Rough figures, taken from calculations and perturbed at random

## monoclinic HfO2 [P21/c], substitutional Ba on the Hf site next to the N_O substitutional defect
approximate HSE06 results
energy lowering upon pairing, Ba_Hf(-2) + N_O(-1) → Ba_Hf–N_O(-3): -0.83 eV

## wurtzite AlN, Si_Al-Ti_Al pair
approximate HSE06 results
energy lowering upon pairing, Si_Al(+1) + Ti_Al(-1) → Si_Al–Ti_Al(0): 1.02 eV